Calculated results with some random noise added

According to approximate r2SCAN, the Zn_Sc–V_Sc complex with charge -4 in Sc2O3 (bixbyite) (remark: The guest and the vacancy have formal charges of one sign, so they may repel, and be kept together only by the definition) has a hopping barrier for long-range diffusion (in all three dimensions) of 2.34 eV.

At the approximate HSE06 level, an empty Zn lattice site and Ag occupying one Zn site side by side in zinc-blende ZnS (F-43m) (remark: Ag_Zn–v_Zn can rearrange into a lower defect) shows a pair binding energy (Ag_Zn(-1) + v_Zn(0) → Ag_Zn–v_Zn(-1)) of 0.54 eV.

According to approximate HSE06, Al at a site normally held by Y in the first coordination shell of the O monovacancy in bixbyite Y2O3 has a position of the +2/+1 level above the VBM of 3.81 eV.

At the approximate HSE06 level, the Li_Al-H_i pair in wurtzite AlN shows a complex binding energy for total charge +1 of 1.51 eV.

At the approximate r2SCAN level, interstitial F diffusion in Ni (Fm-3m) (fcc) shows a rate-limiting migration barrier (in all three dimensions) of 0.84 eV.

According to approximate HSE06, the Cd_Ga-In_Ga pair in alpha-GaN has a ε(0/-1) measured down from the conduction band edge of 2.12 eV.

At the approximate HSE06 level, the S_O-Si_Hf pair in baddeleyite-type HfO2 (remark: S_O–Si_Hf(+4) has rearranged away from the named sites; a level of S_O–Si_Hf may be missing) shows a binding energy (positive if they attract) (S_O(+4) + Si_Hf(0) → S_O–Si_Hf(+4)) of 3.56 eV.

At the approximate r2SCAN level, Ti_Sn–V_Sn pair carrying total charge -4 in SnO2 (P42/mnm) (rutile) shows a long-range migration barrier (along [0 0 1]) of 3.14 eV.

According to approximate HSE06, interstitial H with substitutional Zn on the Al site as its nearest neighbour in alpha-Al2O3 (R-3c) has a +1/0 level relative to the VBM of -0.05 eV.

According to approximate HSE06, Mg at a Si site paired with an O interstitial in β-Si3N4 (remark: the host may rearrange around Mg_Si–O_i(-4); Mg_Si–O_i(-4) may not be converged; Mg_Si–O_i can rearrange into a lower defect) has a ε(-2/-4) referenced to the valence band edge of 3.22 eV.

At the approximate HSE06 level, B on C's site next to vanadium (V, which isn't a vacancy) on Si's site in 4H-SiC (P63mc) (remark: at or just beyond a band edge in HSE06) shows a donor level (+/0) above E_v of -0.01 eV.

According to approximate HSE06, a complex of Mg substituting for Ga and an empty As lattice site at nearest-neighbour separation in zinc-blende GaAs (F-43m) has a -1/-2 charge-state transition energy above the VBM of 1.09 eV.

At the approximate HSE06 level, the Hf_In-Zr_In complex in bixbyite In2O3 shows a binding energy (positive if they attract) (Fermi level at mid-gap) of -0.41 eV.

At the approximate HSE06 level, P occupying one Te site and a vacancy on the Cd sublattice side by side in zinc-blende CdTe (remark: the host may rearrange around P_Te–v_Cd(+1); the host may rearrange around P_Te–v_Cd(-1); P_Te–v_Cd can rearrange into a lower defect) shows a +1/-1 level relative to the VBM of 0.39 eV.

According to approximate HSE06, a complex of Ge at a Zr site and Mg in place of one Zr atom in monoclinic ZrO2 (P21/c) has an association energy for Ge_Zr(-2) + Mg_Zr(-2) → Ge_Zr–Mg_Zr(-4) of -0.46 eV.

At the approximate r2SCAN level, interstitial Co, q = +3 in HfZrO4 (ordered ferroelectric) (remark: At the highest saddle the closed shell isn't the lowest electronic state; If the spin changes on the way, to 2 unpaired electrons, the barrier in r2SCAN in the smaller cell could be as low as 3.18 eV; If the spin changes on the way, to 4 unpaired electrons, the barrier in r2SCAN could be as low as 2.86 eV; If the spin changes on the way, to 4 unpaired electrons, the barrier in HSE06 could be as low as 2.88 eV) shows a migration enthalpy (along [1 0 0]) of 4.02 eV.